Ti6O11(OLi)2 (C2/m), at 300 K
functional: ML-r2SCAN
constant-volume heat capacity: 2.64 MJ/(m³ K)

Ga2AlAsTe3 (Cm, monoclinic)
functional: ML-r²SCAN+rVV10
Debye-averaged speed of sound: 2.47 km/s

Sr3Mg2Cu2As4 (P-3m1, trigonal), Mn replacing Sr
functional: ML-HSE06
remark: further charges may be stable
acceptor level (0/-) below E_c: 0.24 eV

Sr2AmB6O12 (R-3, rhombohedral)
functional: ML-r²SCAN shifted to the HSE06 gap
index of refraction along c at a wavelength of 589 nm: 1.71

Tb7Pa2FeSn2I24 (Pnc2), at 300 K
functional: ML-r²SCAN+rVV10
median phonon mean free path for heat conduction: 12.7 nm

Mg2CuNi2SnPt2 (P6_3/mmc, hexagonal)
functional: ML-r2SCAN
atomization energy per atom with SOC: 4.11 eV/atom

Ir21P2Si20 (I4/mmm, tetragonal)
functional: ML-r2SCAN
ε″ (interband, 0.75 eV): 24.9

Mg2SiSe4 (I2_13, cubic)
functional: ML-r²SCAN+rVV10
atomization energy per atom with SOC: 3.72 eV/atom